Estimates for ideal, clean interfaces

Crystal; Method; Remark; Result
F-43m CuBr(110) on Pmc21 ScAlN2(110) [wurtzite (10-10)]; estimated r2SCAN+rVV10; -; work of interfacial separation 0.97 J m⁻²
I41/a BaWO4(112) on Fd-3m Si(100); estimated r2SCAN+rVV10; -; work of interfacial separation 1.05 J m⁻²
Mn₃Ga(001) (I4/mmm) on TiRu(100) (Pm3̄m); estimated r2SCAN+rVV10; -; work of interfacial separation 4.21 J m⁻²
P63/mmc Hf(0001) on Pmn21 TaIrTe4(001); estimated r2SCAN+rVV10; -; work of interfacial separation 1.7 J m⁻²
Zr₅Ge₃(101̄0) (P6₃/mcm) on ScTaO₄(010) (P2/c); estimated r2SCAN+rVV10; this method failed a lab check: work of separation; work of interfacial separation 1.82 J m⁻²
HfC(100) (Fm3̄m) on Ag₂SiO₃(001) (P2₁2₁2₁); estimated r2SCAN+rVV10; this method failed a lab check: work of separation; work of interfacial separation 1.77 J m⁻²
YGa₂(101̄1) (P6/mmm) on VTc(110) (Pm3̄m); estimated r2SCAN+rVV10; -; work of interfacial separation 3.36 J m⁻²
Nb₂C(100) (Pnma) on LaZn₅(112̄1) (P6/mmm); estimated r2SCAN+rVV10; -; work of interfacial separation 3.34 J m⁻²
Pm-3m ThRh3(111) on Fm-3m GeTe(100); estimated r2SCAN+rVV10; this method failed a lab check: work of separation; work of interfacial separation 2.7 J m⁻²
KH(110) (Fm3̄m) on InP(110) (F4̄3m); estimated r2SCAN+rVV10; -; work of interfacial separation 1.25 J m⁻²
FeP₂(001) (Pnnm) on CaMgC₂O₆(101̄1) (R3̄); estimated r2SCAN+rVV10; -; work of interfacial separation 0.79 J m⁻²
Al(111)/tungsten carbide-type MoC(101̄1) interface; estimated r2SCAN+rVV10; this method has passed no lab check, and failed one on pairs that react; work of separation (WoS) 3.36 J m⁻²
Im-3m W(110) on Ama2 Sr2GeSe4(010); estimated r2SCAN+rVV10; this method failed a lab check: work of separation; work of interfacial separation 1.73 J m⁻²
LiPd(101̄0) (P6̄m2) on Nb₂B₃(111) (Cmcm); estimated r2SCAN+rVV10; -; work of interfacial separation 3.4 J m⁻²
La(0001) (P6₃/mmc) on KBr(110) (Fm3̄m); estimated r2SCAN+rVV10; this method failed a lab check: work of separation; work of interfacial separation 0.5 J m⁻²
Hf(101̄0) (P6₃/mmc) on SnO₂(101) (P4₂/mnm); estimated r2SCAN+rVV10; this method failed a lab check: work of separation; work of interfacial separation 6.01 J m⁻²
HoTl(100) (Pm3̄m) on Si₂N₂O(100) (Cmc2₁); estimated r2SCAN+rVV10; this method failed a lab check: work of separation; work of interfacial separation 3.82 J m⁻²
Ir(001)/Sn-ended orthorhombic perovskite-type SrSnO₃(010) interface; estimated r2SCAN+rVV10; this method failed a lab check: a work of adhesion's change between two substrates; work of separation (WoS) 2.39 J m⁻²
PbS(111) (Fm3̄m) on CaCrO₄(100) (I4₁/amd); estimated r2SCAN+rVV10; -; work of interfacial separation 0.32 J m⁻²
Fm-3m TaN(100) on C2/m CuNbO3(110); estimated r2SCAN+rVV10; this method failed a lab check: work of separation; work of interfacial separation 1.6 J m⁻²
P42/mnm MoO2(101) on R-3m SrSn2As2(0001); estimated r2SCAN+rVV10; -; work of interfacial separation 0.79 J m⁻²
LaRu₂(110) (Fd3̄m) on Pt₃Si(101̄) (C2/m); estimated r2SCAN+rVV10; -; work of interfacial separation 4.09 J m⁻²
ZnAs(010) (Pbca) on KF(100) (Fm3̄m); estimated r2SCAN+rVV10; -; work of interfacial separation 0.24 J m⁻²
Zn(0001) on TaC(110) (rock salt structure); estimated r2SCAN+rVV10; this method has passed no lab check, and failed one on pairs that react; work of separation (WoS) 2.82 J m⁻²